Surrogate-model predictions

diamond-cubic Ge, Te-Cr pair (Te_Ge–Crᵢ) / estimated HSE (remark: shallow levels aren't counted) / (2+/1+) defect level above the top of the valence band 0.61 eV
alpha-GaN, C-Ga pair (C_Ga–Gaᵢ) / surrogate HSE (remark: shallow levels aren't counted) / (1+/0) defect level above the top of the valence band 2.88 eV
zincblende SiC, Ba-Si pair (Ba_C–Siᵢ) / ML-HSE (remark: shallow levels aren't counted) / (1+/0) defect level above the top of the valence band 1.92 eV
cubic CaF₂ (space group Fm3̄m, #225), O-K pair (O_F–Kᵢ) / ML-HSE (remark: shallow levels aren't counted) / (2+/1+) defect level above the top of the valence band 1.69 eV
MgO (space group Fm-3m), C on O's site next to a vacancy of Mg / ML-HSE (remark: shallow levels aren't counted) / (2-/3-) defect level above the top of the valence band 4.86 eV
monoclinic HfO₂, Lu-Na pair (LuHf–NaHf) / ML-estimated HSE (remark: shallow levels aren't counted) / (1+/0) defect level above the top of the valence band 0.5 eV
C (space group Fd-3m), As on C's site next to Pt on C's site / estimated HSE (remark: shallow levels aren't counted) / (2+/1+) defect level above the top of the valence band 0.12 eV
zinc-blende SiGe (space group F-43m), P on Si's site next to W on Si's site, an ordered alloy / estimated HSE (remark: shallow levels aren't counted) / (2+/1+) defect level above the top of the valence band 0.35 eV
monoclinic ZrO2 (space group P21/c), K on Zr's site next to S on O's site / estimated HSE (remark: shallow levels aren't counted) / (4+/3+) defect level above the top of the valence band 1.06 eV
alpha-quartz SiO₂ (space group P3₂21, #154), F-O pair (FO–OSi) / ML-HSE (remark: shallow levels aren't counted) / (1-/3-) defect level above the top of the valence band 7.31 eV
monoclinic Ga₂O₃, Cl-Sr pair (ClO–SrGa) / ML-predicted HSE (remark: shallow levels aren't counted) / (2+/1+) defect level above the top of the valence band 0.43 eV
diamond cubic Si (space group Fd-3m), Sc on Si's site next to interstitial Cl / estimated HSE (remark: shallow levels aren't counted) / (1+/0) defect level above the top of the valence band 0.12 eV